Approximate values: calculated results with some random noise added.

For diffusion of interstitial Zr in orthorhombic Si2N2O (+2 charge state, unpaired electrons: 2), the energy barrier for migration along [0 0 1] expected from approximate DFT-r2SCAN is 1.35 eV.
The approximate r2SCAN+rVV10 with HSE06 band edges value of the ΔE_v (HgI2 relative to InSe) for InSe/HgI2 bilayer (remark: this method failed a lab check: barrier for holes) is about 0.2 eV.
The approximate DFT-HSE06 binding energy for neutral defects (energy released on pairing) for the C–P complex (C_{Si}–P_{Si}) in beta-Si3N4 (P63/m) is about 2.30 eV.
The entry for CuMo on top of a-Al2O3 (remark: a learned potential made the glass) records the approximate DFT-r2SCAN work of separation W_sep without relaxation as 1.4 J/m^2.
For reference, the approximate r2SCAN+rVV10 ideal work of separation (unrelaxed) for the Pb(111)–ML SnS2 interface is about 0.67 J/m^2.
Estimated E_seg at the most stable site for Mn in Au at 750 K (approximate DFT-r2SCAN): -0.16 eV.
In the case of largely disordered Sr on top of a-ZrO2, with 2 interfacial O atoms per nm² (remark: a learned potential made the glass), the work of separation W_sep without relaxation from approximate DFT-r2SCAN is about 2.79 J/m^2.
For the trap level E_t − E_v (0/-1) for an oxygen divacancy (V_{O}–V_{O}) in cuprite Cu2O, the approximate DFT-HSE06 value is about 1.90 eV.
